Crystal & Method & Remark & Electron barrier from the first layer into the second [eV] \\
\hline
Al$_{0.625}$Ga$_{0.375}$As$_{0.8125}$Sb$_{0.1875}$/Al$_{0.375}$Ga$_{0.625}$As$_{0.0625}$P$_{0.9375}$ heterostructure on GaAs(001) & ML-HSE06 with spin–orbit coupling & this method failed a lab check & -0.27 \\
In0.5625Ga0.4375As0.5P0.5/InP on GaAs(110) & ML-HSE06 with spin–orbit coupling & this method failed a lab check & -0.02 \\